Estimated by a model fitted to DFT

β-Si3N4, nearest-neighbor pair of a S atom occupying a N site and a Ga atom occupying a Si site by ML-HSE06 -> binding energy of the -2 complex -0.11 eV
zinc-blende BAs, interstitial C beside I in place of one As atom by ML-predicted HSE06 -> Fermi-level-dependent binding energy at mid-gap 0.3 eV
SiO2, diffusing Fe interstitials with charge +3, α-quartz by ML-predicted r2SCAN -> rate-limiting migration barrier 0.21 eV
α-Al2O3, nearest-neighbor pair of Li in place of one Al atom and a Ge_Al substitution by surrogate HSE06 -> complex binding energy for total charge 0 0.79 eV
monoclinic ZrO2, nearest-neighbour pair of the P_O substitutional defect and the Li interstitial by ML-predicted HSE06 -> binding energy (positive if they attract) (P_O(+7) + Li_i(+1) → P_O–Li_i(+8)) -0.67 eV
CuAu-I ordered InGaAs2 in P-4m2, complex of a missing arsenic atom and a vacant gallium site, an ordered alloy by ML-estimated HSE06 -> neutral-state association energy 2.23 eV
4H-SiC in P63mc, Be substituting for Si next to the As_C substitutional defect by ML-estimated HSE06 (remark: shallow levels aren't counted) -> 0/-1 charge-state transition energy above the VBM 0.72 eV
baddeleyite-type HfO₂, silicon substitutional on hafnium next to interstitial vanadium by surrogate DFT-HSE06 (remark: shallow levels aren't counted) -> transition level ε(0/1+) measured from the VBM 3.95 eV